Task: estimate the ML-r2SCAN+rVV10 with HSE06 band edges result for Pm-3m MgPd(110) on R-3m Bi2GeTe4(0001) (remark: this method failed a lab check).
Answer: n-type Schottky barrier -0.5 eV

Q: What does ML-r2SCAN+rVV10 with HSE06 band edges give for the I4/mmm NbGa3(001)/R3m InSe(0001) interface (remark: this method failed a lab check)?
A: The n-type Schottky barrier is -0.1 eV.

Task: estimate the ML-r2SCAN+rVV10 with HSE06 band edges result for the P21/m Nb2Se3(10-1)/Pca21 HfO2(100) interface (remark: this method failed a lab check).
Answer: n-type Schottky barrier 2.3 eV

Q: What does ML-r2SCAN+rVV10 with HSE06 band edges give for the Cmcm Pd3Te2(010)/Pnma CaSnO3(001) interface (remark: this method failed a lab check)?
A: The n-type Schottky barrier is 1.2 eV.